ML-r2SCAN+rVV10 predicts that C$_{10}$H$_{10}$Cl$_{2}$F$_{6}$O (P$\bar{1}$) has an energy offset between the first and second valence bands of 0.043 eV.
ML-DFT-r2SCAN gives Ba$_{15}$Sc$_{8}$Co$_{12}$O$_{45}$ (P6$_{3}$) an energy offset between the first and second valence bands of 0.002 eV.